Estimates for ideal, clean interfaces

CuS(0001) (P63/mmc)/FeNi(101) (P4/mmm) interface by surrogate r2SCAN+rVV10 -> work of separation (WoS) 2.78 J m⁻²
Zr5Al3C(10-10) (P63/mcm)/AgLaOS(001) (P4/nmm) interface by surrogate r2SCAN+rVV10 (remark: this method failed a lab check: work of separation) -> work of separation (WoS) 2.52 J m⁻²
Cu3Au(100) (Pm-3m)/MoSi2(001) (I4/mmm) interface by surrogate r2SCAN+rVV10 -> work of separation (WoS) 3.67 J m⁻²
CaMg2As2(0001) (P-3m1)/As2S3(010) (P21/c) interface by surrogate r2SCAN+rVV10 -> work of separation (WoS) 0.46 J m⁻²
TiW(100) (Fd-3m) [bcc (100)]/PbSe(111) (Fm-3m) interface by surrogate r2SCAN+rVV10 (remark: this method failed a lab check: work of separation) -> work of separation (WoS) 2.54 J m⁻²
As2Se3(010) (P21/c)/CaB2O4(001) (Pbcn) interface by surrogate r2SCAN+rVV10 -> work of separation (WoS) 0.27 J m⁻²
R32 Ni3S2(10-11) on C2/m Ni3Sn4(100) by surrogate r2SCAN+rVV10 -> work of separation (WoS) 2.14 J m⁻²
HfIr3(100) (Pm-3m)/PbSe(100) (Fm-3m) interface by surrogate r2SCAN+rVV10 (remark: this method failed a lab check: work of separation) -> work of separation (WoS) 2.46 J m⁻²
V3Si(110) (Pm-3n)/ZrIr3(100) (Pm-3m) interface by surrogate r2SCAN+rVV10 -> work of separation (WoS) 6.3 J m⁻²
Cu(001)/Si-terminated La2SiO5(010) stack by surrogate r2SCAN+rVV10 (remark: this method failed a lab check: a work of adhesion's change between two substrates) -> interfacial cleavage energy 0.92 J m⁻²
Pnma LaLuO3(001) on R-3m KErS2(10-14) by surrogate r2SCAN+rVV10 -> work of separation (WoS) 0.97 J m⁻²
NbSe2(0001) (P63/mmc)/LaRh2(111) (Fd-3m) interface by surrogate r2SCAN+rVV10 -> work of separation (WoS) 2.02 J m⁻²
SmRh(100) (Pm-3m)/Ta5Si3(110) (I4/mcm) interface by surrogate r2SCAN+rVV10 -> work of separation (WoS) 5.01 J m⁻²
Co2MnSi(111) (Fm-3m)/PdSe(100) (P42/mbc) interface by surrogate r2SCAN+rVV10 (remark: this method failed a lab check: work of separation) -> work of separation (WoS) 3.03 J m⁻²
P42/mnm GeO2(110) on P4/nmm AcOCl(001) by surrogate r2SCAN+rVV10 -> work of separation (WoS) 0.65 J m⁻²
NbSe2(0001) (P63/mmc)/Ta5B6(111) (Cmmm) interface by surrogate r2SCAN+rVV10 -> work of separation (WoS) 1.67 J m⁻²
Nb(100) (Im-3m)/Ta2C(01-11) (P-3m1) interface by surrogate r2SCAN+rVV10 -> work of separation (WoS) 4.09 J m⁻²
Pd(111) on LiCl(001) (rock salt structure) by surrogate r2SCAN+rVV10 (remark: this method failed a lab check: a work of adhesion's change between two substrates) -> interfacial cleavage energy 0.58 J m⁻²
Sr(111)/VC(110) stack by surrogate r2SCAN+rVV10 (remark: this method has passed no lab check, and failed one on pairs that react) -> interfacial cleavage energy 2.63 J m⁻²
Pm-3m LaB6(111) on Cmcm SnSe(010) by surrogate r2SCAN+rVV10 (remark: this method failed a lab check: work of separation) -> work of separation (WoS) 0.61 J m⁻²
Ti2O(0001) (P-3m1)/Ta3B2(100) (P4/mbm) interface by surrogate r2SCAN+rVV10 -> work of separation (WoS) 4.86 J m⁻²
Ni3Si(100) (Pm-3m)/Nb3Sn(100) (Pm-3n) interface by surrogate r2SCAN+rVV10 -> work of separation (WoS) 4.5 J m⁻²
KMgH3(100) (Pm-3m)/Cu3NbSe4(100) (P-43m) interface by surrogate r2SCAN+rVV10 -> work of separation (WoS) 0.71 J m⁻²
C(110) (Fd-3m)/HfO2(001) (P42/nmc) interface by surrogate r2SCAN+rVV10 -> work of separation (WoS) 2.25 J m⁻²
P21/c Pt5Se4(001) on Pm-3m RbCaF3(100) by surrogate r2SCAN+rVV10 (remark: this method failed a lab check: work of separation) -> work of separation (WoS) 0.42 J m⁻²
Cu2HgGeS4(001) (I-42m)/GeO2(100) (P42/mnm) interface by surrogate r2SCAN+rVV10 -> work of separation (WoS) 0.33 J m⁻²
NdS2(100) (P21/c)/PrOCl(001) (P4/nmm) interface by surrogate r2SCAN+rVV10 -> work of separation (WoS) 0.92 J m⁻²
P21/m MoTe2(001) on Fm-3m Cs2ZrCl6(111) by surrogate r2SCAN+rVV10 (remark: this method failed a lab check: work of separation) -> work of separation (WoS) 0.24 J m⁻²
P4/mmm TiAl(101) on Fmmm Cs2P3(001) by surrogate r2SCAN+rVV10 (remark: this method failed a lab check: work of separation) -> work of separation (WoS) 0.42 J m⁻²
RbTmO2(10-14) (R-3m)/K3OI(110) (Pm-3m) interface by surrogate r2SCAN+rVV10 -> work of separation (WoS) 0.28 J m⁻²
Sr4P2O(001) (I4/mmm)/CdSe(10-10) (P63mc) interface by surrogate r2SCAN+rVV10 -> work of separation (WoS) 0.99 J m⁻²
YCo5(10-10) (P6/mmm)/NbB(001) (Cmcm) interface by surrogate r2SCAN+rVV10 -> work of separation (WoS) 4.99 J m⁻²